Values estimated by a neural network for possibly hypothetical materials

We ran ML-RPBE on the NaFe4N4(0001) surface (space group No. 166) and found that its ΔE_H (RPBE) is -0.27 eV.

We ran ML-DFT (r2SCAN) on the HfIn2Ge2Pt10(10-11) surface (space group No. 193) and found that its ΔE_OOH* (r2SCAN) is 2.91 eV.

We ran ML-RPBE on the YCu9Sr2(011) surface (space group No. 21) and found that its RPBE Ead(CO) is -1.06 eV.

When the AlHf4N5(01-11) surface (space group No. 156) is calculated with ML-RPBE, the RPBE Ead(CO) is -1.42 eV.

When the (11-20) surface of Sr2Ir (space group P-3m1) is calculated with an ML model of the study of adsorption in HSE06+D4 (starting from r2SCAN's structures), the F* adsorption energy ΔE_ads (hybrid DFT, HSE06+D4) is -2.70 eV.

We ran ML-RPBE on the TmYBi2(11-20) surface (space group No. 166) and found that its ΔE_H (RPBE) is 0.36 eV.

When the (0001) surface of Hf4SiC2S (space group P-6m2) is calculated with an ML model of the study of adsorption in HSE06 (starting from r2SCAN's structures), the hybrid-DFT (HSE06) adsorption energy for *S is -3.34 eV.

When the Cu3HgS8(0001) surface (space group No. 148) is calculated with ML-RPBE, the ΔE_N (RPBE) is 1.58 eV.

When the Zn7HfTaO4N5(010) surface (space group No. 9) is calculated with an ML model of the study of adsorption in HSE06+D4 (starting from r2SCAN+rVV10's structures), the S* adsorption energy ΔE_ads (hybrid DFT, HSE06+D4) is -0.63 eV.

We ran ML-BEEF-vdW, on RPBE's structures on the Rb2HgZn2Se4(100) surface (space group No. 12) and found that its H adsorption energy (BEEF-vdW) is 0.86 eV.

We ran an ML model of the study of adsorption in HSE06+D4 (starting from r2SCAN's structures) on the MgSc2Se4(001) surface (space group No. 74) and found that its NH3 adsorption energy (HSE06+D4) is -1.30 eV.

When the ZrPd3Se2(001) surface (space group No. 107) is calculated with an ML model of the study of adsorption in HSE06 (starting from r2SCAN's structures), the hybrid-DFT (HSE06) adsorption energy for *H is 0.26 eV.

When the Mn5N6(001) surface (space group No. 65) is calculated with an ML model of the study of adsorption in HSE06 (starting from r2SCAN's structures), the hybrid-DFT (HSE06) adsorption energy for *H is -0.90 eV.

When the Zr2N(100) surface (space group No. 141) is calculated with ML-DFT (r2SCAN), the S adsorption energy (r2SCAN) is -3.88 eV.

When the (111) surface of LiMoOsAl (space group F-43m) is calculated with ML-RPBE, the ΔE_H (RPBE) is -0.74 eV.

We ran ML-RPBE on the (112) surface of NPd2Se2 (space group I4/mmm) and found that its ΔE_S (RPBE) is 0.00 eV.